Machine-learning estimates for real and hypothetical materials

Q: What does ML-r²SCAN+rVV10 give for glassy P₂₅Se₆₉S₆ (at.%) (remark: a learned potential made the glass)?
A: The material density is 3.70 g/cm3.

Task: estimate the ML-r²SCAN+rVV10 result for glassy Ge₁₃Te₇₆Se₁₁ (at.%) (remark: a learned potential made the glass).
Answer: material density 5.40 g/cm3

Q: What does ML-r²SCAN give for melt-quenched amorphous Al₆₅Zr₁₄P₂₁ (at.%) (remark: a learned potential made the glass)?
A: The material density is 3.84 g/cm3.

Task: estimate the ML-r²SCAN+rVV10 result for glassy (ZnO)₀.₆₀₄(Ga₂O₃)₀.₂₅₈(HfO₂)₀.₁₃₈ (remark: a learned potential made the glass).
Answer: material density 5.97 g/cm3